Read every value below as a machine-learned estimate of what the stated method would give, not as a calculation or measurement. Some random noise has been added.

Modelling the Cu(001)/FeSi-structured CoSi(110) boundary decorated with a sheet density of 1.3e15 Cl atoms per cm² (remark: this method has passed no lab check, and failed one on pairs that react) with estimated r2SCAN+rVV10, one finds that the relaxed work of separation is about 2.06 J/m2.
Checked the estimated DFT-HSE06 pairing energy (neutral defects, positive if bound) for an interstitial F atom paired with S substituting for O in disilicon dinitride oxide (Cmc21) and got 0.17 eV.
The value we adopt for the estimated DFT-r2SCAN relaxed work of separation of Pd(001)/rock salt-structured TiN(001) with 7.0e14 atoms/cm² of Si between film and substrate (remark: not checked against measurements) is 1.0 J/m2.
Our estimated DFT-r2SCAN estimate of the bulk-to-interface transfer energy (dopant energy at the best interface site minus that in the semiconductor) for substitutional In in the interfacial region of Hf₂Ga/SiGe(001) (remark: an idealized interface) is -1.2 eV.
With exchange and correlation described by estimated r2SCAN+rVV10, the relaxed separation energy per unit area for Pd(111) on HfO₂(210) (polar orthorhombic hafnia type) with an amount of S equivalent to 1.00 ML trapped beneath the film (remark: this method failed a lab check: a work of adhesion's change between two substrates) is 0.7 J/m2.
The estimated DFT-HSE06 functional places the E_b (positive = bound) for neutral pair from neutral constituents for a P–Br defect pair (P_{O}–Br_{O}) in hexagonal La2O3 (P-3m1, No. 164) at 2.3 eV.
Within the estimated r2SCAN+rVV10 approximation, the film-substrate work of separation (including relaxation, with the impurity remaining on the surface where it is more stable) for Ni(001)/rock salt-structured SrO(001) with 13.2 atoms/nm² of S between film and substrate (remark: this method failed a lab check: a work of adhesion's change between two substrates) takes the value 0.9 J/m2.
The estimated DFT-r2SCAN result for the relaxed work of separation of rutile-structured IrO₂(100) covered first with an amount of F equivalent to 0.20 ML and then with Ag(111) (remark: not checked against measurements) is 0.9 J/m2.
The short answer is that the estimated DFT-HSE06 complex binding energy (neutral pair from neutral constituents, positive means attraction) for oxygen-site phosphorus paired with the copper interstitial in cubic Y₂O₃ is about 4.83 eV.
Evaluating the complex binding energy (neutral pair from neutral constituents, energy cost of separating the pair) for a Sr–Sb defect pair (SrGa–SbN) in gallium mononitride with estimated DFT-HSE06 gives 0.34 eV.
For a vacancy with two Sn on neighbouring lattice sites in diamond cubic Si (Fd-3m) (remark: all defects neutral), the total vacancy-dopant binding energy at the estimated DFT-HSE06 level of theory is 1.9 eV.
System: a single Nb interstitial sitting between the ScNiSi film and the Si(111) surface (remark: an idealized interface); functional: estimated DFT-r2SCAN; segregation energy (negative when the best interface site is more stable than a site inside the semiconductor): about -0.74 eV.
The estimated DFT-r2SCAN result for the relaxed separation energy per unit area of Ta-terminated 211 MAX-structured Ta₂AlC(0001) coated with TiN(001), with C at a coverage of 0.41 ML at the boundary (remark: not checked against measurements) is 1.50 J/m2.
Turning to the complex formed when the Cu interstitial joins a dopant-vacancy complex of composition As2V in diamond cubic elemental silicon (remark: all defects neutral), the estimated DFT-HSE06 interstitial trapping energy amounts to 3.75 eV.
Here the separation energy per unit area (after relaxation, impurity kept on the side that minimizes the energy) for an interface holding S at an areal density of 3.7 nm^-2 between Cd(0001) and B-terminated aluminium diboride-structured AlB₂(0001) (remark: this method has passed no lab check, and failed one on pairs that react) is given by estimated r2SCAN+rVV10 as 1.12 J/m2.
